hexagonal Ru (0001)/orthorhombic SrY2O4 (100) interface by ML-r2SCAN+rVV10 (remark: this method failed a lab check) → work of separation 0.9 J/m²
1L-ZrSe2/Au (110) interface by ML-r2SCAN+rVV10 → unrelaxed W_sep 0.8 J/m²
SiAlYZrON glass (29.8 at.% Si, 3.8 at.% Al, 2.3 at.% Y, 2.3 at.% Zr, 38.3 at.% O and 23.5 at.% N) by ML-r2SCAN+rVV10 (remark: a learned potential made the glass) → density 3.1 g/cc
Y2SnS (space group I41/amd, no. 141) by ML-r2SCAN → shear elastic modulus 42 GPa
TiN (10-12) surface (space group P63/mmc, no. 194) by ML-r2SCAN → γ_surf 2.2 J/m²
In0.375Al0.4375Ga0.1875As0.4375Sb0.5625/Ga0.875Al0.125Sb heterojunction, pseudomorphic on GaSb(001) by ML-HSE06+SOC (remark: this method failed a lab check) → E_v(In0.375Al0.4375Ga0.1875As0.4375Sb0.5625) - E_v(Al0.125Ga0.875Sb) -0.4 eV
Ca2BiO2(AsO4) (space group Cmc21, no. 36), F-for-O substitution by ML-DD-RSH-CAM (remark: further charges may be stable) → charge-state transition level (0/−) referenced to the VBM 4.6 eV
C30H32N6O2 (space group P-1, no. 2), neutral O monovacancy, O-rich limit by ML-r2SCAN+rVV10 → ΔE_f 3.1 eV